Machine-learning estimates (not simulated directly).

At the ML-DFT-r2SCAN level, amorphous 35.3In2O3·40.6SnO2·15Al2O3·9SiO2 (remark: a learned potential made the glass) shows a static dielectric constant of 13.6.
At the ML-DFT-r2SCAN level, a-Al77H23 (2.229 g/cm3) (remark: a learned potential made the glass) shows a static dielectric constant of 15.0.
According to ML-DFT-r2SCAN, amorphous Ta79Zr21 oxide (remark: a learned potential made the glass) has a static dielectric constant of 19.8.
According to ML-DFT-r2SCAN, amorphous 73K2O·27Y2O3 (remark: a learned potential made the glass) has a static dielectric constant of 11.5.
According to ML-DFT-r2SCAN, amorphous Al63Hf33Sr4 oxide (remark: a learned potential made the glass) has a static dielectric constant of 12.2.
According to ML-DFT-r2SCAN, amorphous 70.5Al2O3·21.4PbO·8Ta2O5 (remark: a learned potential made the glass) has a static dielectric constant of 10.9.
At the ML-DFT-r2SCAN level, a-Ti59C25H16 (2.083 g/cm3) (remark: a learned potential made the glass) shows a static dielectric constant of 15.6.
According to ML-DFT-r2SCAN, a-Si52N48 (2.775 g/cm3) (remark: a learned potential made the glass) has a static dielectric constant of 10.2.